# Neural-network predictions for materials that may not exist (not calculations)

When the bismuth copper iron oxide Bi2CuFeO6 (space group P21/c) (absolute temperature 300 K) is calculated with ML-r2SCAN+U, the lattice thermal conductivity in 100 nm grains is 1.9 W/(m K).
We ran ML-r2SCAN on La4SiNiPd6 (space group R3m) and found that its least unscreened plasma energy over polarisations is 2.3 eV.
We ran ML-r2SCAN on CaMn4Ni2Rh2Au4 (space group Pmma) and found that its elastic constant (C13) is 95 GPa.
When MnCo2GaC (space group P4/mmm) is calculated with ML-r2SCAN, the width of hyperbolic range is 0.00 eV.
When ZnSiAsP (space group Cmme) (absolute temperature 300 K) is calculated with ML-r2SCAN+rVV10, the tunnelling percent of conductivity is 0.
When Li16TeN4O (space group R3m) is calculated with ML-r2SCAN, the density is 2.3 g/cm³.
When the scandium gallium tin germanide ScGa4Sn2Ge4 (space group I-42m) is calculated with ML-r2SCAN, the cohesive energy is 3.5 eV/atom.
When the tin fluoride SnF4 (space group Ama2) (absolute temperature 300 K) is calculated with ML-r2SCAN, the lattice thermal diffusivity is 1.0 mm²/s.